IrRh$_3$Y$_2$ [R$\bar{3}$m, rhombohedral], (11$\bar{2}$3)-oriented surface / ML-RPBE / adsorption energy of H by RPBE -0.77 eV
R-3 ZnSnF6(01-12) on Pnnm FeB4(001), fit 3 / ML-r2SCAN+rVV10 (remark: this method failed a lab check) / work of separation 1.20 J/m²
a-Sb$_{28}$Te$_{13}$Se$_{59}$ (at.%) / ML-r2SCAN with HSE06's shift (remark: a learned potential made the glass; this method failed a lab check) / estimated Tauc gap 1.02 eV
Fe$_2$S$_3$ homobilayer / ML-r2SCAN+rVV10 (remark: this method failed a lab check) / work of separation 0.362 J/m²
Ca5Pd4Zn [P4/mmm] / ML-r2SCAN meta-GGA / plasma frequency 4.46 eV
RuPd3Pt4 [I4/mmm] / ML-r2SCAN meta-GGA / plasma frequency 4.76 eV
BaS$_3$ [P$\bar{4}$2$_1$m, tetragonal], Cl$_{S}$ center / ML-r2SCAN+rVV10 with HSE06 band edges (remark: further charges may be stable) / transition level above valence band (0/-1) 1.14 eV
Ni$_3$P(110) [I$\bar{4}$]/SrTiO$_3$(100) [Pm$\bar{3}$m] / ML-r2SCAN+rVV10 (remark: this method failed a lab check) / work of separation 1.41 J/m²
CsK$_4$Mg$_2$Rh [P6$_3$/mmc, hexagonal] / ML-HSE06 hybrid DFT / estimated band gap 0.00 eV
film of Li(110) on Si-ended Mo$_5$Si$_3$(110) / ML-r2SCAN+rVV10 (remark: this method failed a lab check) / work of separation 2.14 J/m²
Ca$_2$Ge$_8$Ni [P4/mmm, tetragonal] / ML-r2SCAN meta-GGA / estimated band gap 0.00 eV
HgNbNi [C2/m, monoclinic] / ML-r2SCAN meta-GGA / plasma frequency 4.29 eV
MgTe$_{0.375}$S$_{0.625}$/Zn$_{0.5}$Hg$_{0.5}$Se interface, strained to GaAs (001) / ML-HSE06 with spin–orbit coupling (remark: this method failed a lab check) / electron barrier from the first layer into the second -1.49 eV
Ta4Nb9V9W4S2 [Pm] / ML-HSE06 hybrid DFT / estimated band gap 0.00 eV
amorphous Hf52Co36Al12 oxynitride with 13% N / ML-r2SCAN with HSE06's shift (remark: a learned potential made the glass; this method failed a lab check) / estimated Tauc gap 3.88 eV
Ca4P6N12S [I-43m], neutral N vacancy, N-rich / ML-r2SCAN meta-GGA / formation energy 3.55 eV